Properties predicted by machine learning (not first-principles results).

- ZnV2O6 (zinc vanadium oxide) [#2], (110) face: ML-RPBE hydrogen adsorption energy calculated with the RPBE functional -0.4 eV
- Ca-Pt-Al compound CaPt2Al2 [#129], (112) face: an ML model of the study of adsorption in HSE06+D4 (starting from r2SCAN's structures) HSE06+D4 adsorption energy of oxygen -1.7 eV
- BaSnP2 (barium tin phosphide) [#122], (001) face: an ML model of the study of adsorption in HSE06+D4 (starting from r2SCAN+rVV10's structures) HSE06+D4 adsorption energy of oxygen -0.4 eV
- EuCl2 (europium chloride) [#225], (111) face: ML-RPBE oxygen adsorption energy calculated with the RPBE functional 1.0 eV
- Ba-Ca-Au compound BaCa3Au [#221], (100) face: an ML model of the study of adsorption in HSE06+D4 (starting from r2SCAN+rVV10's structures) HSE06+D4 adsorption energy of sulfur -3.4 eV
- Ni2MnAl [Fm-3m], (100) surface: ML-RPBE carbon adsorption energy calculated with the RPBE functional 1.5 eV
- Ti-Zn-Al compound TiZnAl [#38], (100) face: ML-RPBE oxygen adsorption energy calculated with the RPBE functional -1.8 eV
- CoRu2Al3 [Pm], (011) surface: an ML model of the study of adsorption in HSE06 (starting from r2SCAN's structures) H adsorption energy (HSE06) -0.9 eV
- Fe-Ni-Pt compound Fe3Ni4Pt [#51], (100) face: ML-RPBE hydrogen adsorption energy calculated with the RPBE functional -0.5 eV
- CoNb4S4 (cobalt niobium sulfide) [#148], (01-12) face: an ML model of the study of adsorption in HSE06+D4 (starting from r2SCAN's structures) HCOO adsorption energy (HSE06+D4) -2.5 eV
- Ti-Au-Sr compound Ti6AuSr [#200], (211) face: ML-r2SCAN E_ad of H using r²SCAN -1.2 eV
- Sm2RhCu [P21/m], (100) surface: ML-RPBE chlorine adsorption energy calculated with the RPBE functional -2.5 eV
- (001) Fe31CuSi8S12 surface [#6]: ML-RPBE nitrogen adsorption energy calculated with the RPBE functional 0.8 eV
- As2P9 [C2/c], (11-1) surface: ML-RPBE nitrogen adsorption energy calculated with the RPBE functional 1.4 eV
- (100) Ni5ZnBC surface [#221]: ML-r2SCAN E_ad of F using r²SCAN -1.0 eV
- Ba3Tc2O9 [R-3m], (10-11) surface: ML-RPBE RPBE-calculated adsorption energy E_ads for COOH -0.4 eV
- BeSiP2 [P31], (2-1-14) surface: ML-r2SCAN E_ad of F using r²SCAN -1.3 eV
- KMg5Sn2 [Immm], (103) surface: ML-r2SCAN E_ad of H using r²SCAN -0.4 eV
- (001) TeRu3 surface [#63]: ML-RPBE oxygen adsorption energy calculated with the RPBE functional 1.0 eV
- Sr-Zn-Fe-Cu compound Sr4Zn7Fe7Cu2 [#14], (10-2) face: an ML model of the study of adsorption in HSE06 (starting from r2SCAN's structures) NH3 adsorption energy (HSE06) -0.8 eV
- HfVAlC (hafnium vanadium aluminum carbide) [#164], (0001) face: ML-RPBE hydrogen adsorption energy calculated with the RPBE functional -1.3 eV
- Ni12Pd9Sn2Ge [Pmm2], (101) surface: ML-RPBE hydrogen adsorption energy calculated with the RPBE functional -0.4 eV
- CdTaNbSe6 (cadmium tantalum niobium selenide) [#113], (100) face: ML-r2SCAN E_ad of H using r²SCAN 0.2 eV
- ZrNi2B2 (zirconium nickel boride) [#36], (010) face: ML-RPBE sulfur adsorption energy calculated with the RPBE functional -2.2 eV
- AuLa5 [P-62m], (0001) surface: an ML model of the study of adsorption in HSE06+D4 (starting from r2SCAN's structures) HSE06+D4 adsorption energy of hydrogen -1.1 eV
- Ta-Nb-Au compound Ta3Nb4Au [#47], (001) face: ML-r2SCAN E_ad of F using r²SCAN -2.1 eV
- Li2PdGe (lithium palladium germanide) [#216], (331) face: an ML model of the study of adsorption in HSE06+D4 (starting from r2SCAN's structures) CO adsorption energy (HSE06+D4) -1.0 eV
- CoPdSe4 (cobalt palladium selenide) [#10], (10-2) face: an ML model of the study of adsorption in HSE06+D4 (starting from r2SCAN's structures) HSE06+D4 adsorption energy of hydrogen -0.2 eV
- TaNi3Ag2Te8P2 [Pm], (111) surface: ML-RPBE carbon adsorption energy calculated with the RPBE functional 3.5 eV
- Pd3Si2 [P4/mmm], (105) surface: ML-RPBE nitrogen adsorption energy calculated with the RPBE functional 0.2 eV
- (001) ordered Ta0.5Nb0.5Mn surface [#12]: an ML model of the study of adsorption in HSE06+D4 (starting from r2SCAN's structures) CH3 adsorption energy (HSE06+D4) -0.4 eV
- (010) Ni3Ge2Co surface [#51]: an ML model of the study of adsorption in HSE06 (starting from r2SCAN's structures) H adsorption energy (HSE06) -0.6 eV